Predictions of a model fitted to DFT for known or invented materials (not first-principles results)

According to ML-r2SCAN+U+rVV10, tetragonal EuCa2O3Br (space group P4/nmm) has a Pugh ratio (K/G) of 1.7.
According to ML-r2SCAN+rVV10, rhombohedral N4S3 (space group R-3m) has a Pugh ratio (K/G) of 1.8.
At the ML-r2SCAN+rVV10 level, rhombohedral NiBa2Si (space group R3m) shows a Pugh ratio (K/G) of 3.3.
According to ML-r²SCAN, G-phase Co16Ti6Si7 has a Pugh ratio (K/G) of 1.7.